Surrogate-model predictions

Within ML-estimated r2SCAN+rVV10, Fm-3m LaSb(100) on P63/mmc Ti2InN(10-10) is found to have a work of separation of 1.13 J/m².
Ga(010) on SrO-ended SrTiO3(001) (cubic perovskite structure) was studied in ML-estimated r2SCAN+rVV10 (remark: this method failed a lab check: a work of adhesion's change between two substrates), where its work of separation equals 0.67 J/m².
MoN(10-11) on top of CuInO2(11-20) was studied in ML-estimated r2SCAN+rVV10 (remark: this method failed a lab check: work of separation), where its work of separation equals 1.87 J/m².
TaAs2(20-1) on top of RhTe(10-10) was studied in ML-estimated r2SCAN+rVV10, where its work of separation equals 0.96 J/m².
HfIr3(100) on top of Sr4P2O(001) was studied in ML-estimated r2SCAN+rVV10 (remark: this method failed a lab check: work of separation), where its work of separation equals 2.1 J/m².
Pm-3m LaPd3(110) on Pnnm FeAs2(101) was studied in ML-estimated r2SCAN+rVV10 (remark: this method failed a lab check: work of separation), where its work of separation equals 2.5 J/m².
Within ML-estimated r2SCAN+rVV10, tetragonal GeO2(101) on top of Se(10-10) is found to have a work of separation of 0.38 J/m².
Within ML-estimated r2SCAN+rVV10, Zr3AlN(001) on top of LiGa(111) is found to have a work of separation of 2.01 J/m².
Within ML-estimated r2SCAN+rVV10, TiB2(10-12) on top of Ti2C(100) is found to have a work of separation of 4.2 J/m².
Within ML-estimated r2SCAN+rVV10, Ga(010) on WB(110) (α-MoB structure) (remark: this method has passed no lab check, and failed one on pairs that react) is found to have a work of separation of 2.37 J/m².
In(101) on Si-ended RuSi(111) (caesium chloride structure) was studied in ML-estimated r2SCAN+rVV10 (remark: this method has passed no lab check, and failed one on pairs that react), where its work of separation equals 1.6 J/m².
LiZn(111) on top of VIr3(110) was studied in ML-estimated r2SCAN+rVV10, where its work of separation equals 3.76 J/m².
Within ML-estimated r2SCAN+rVV10, Pt2Si3(0001) on top of PdCoO2(01-12) is found to have a work of separation of 2.36 J/m².
ZrH2(101) on top of CaCl2(110) was studied in ML-estimated r2SCAN+rVV10 (remark: this method failed a lab check: work of separation), where its work of separation equals 0.36 J/m².
Within ML-estimated r2SCAN+rVV10, ZnSe(110) on top of RhF3(10-14) is found to have a work of separation of 1.54 J/m².
Within ML-estimated r2SCAN+rVV10, Cmcm ZrSi2(021) on P-3m1 Mg3Sb2(10-11) (remark: this method failed a lab check: work of separation) is found to have a work of separation of 0.78 J/m².